LaCoMgGe2 in I-4m2 | ML-r²SCAN | formation energy: -0.5 eV/atom